At the ML-DFT-HSE06 level, SbF5Br6 in P-1 shows a predicted bandgap of 2.51 eV.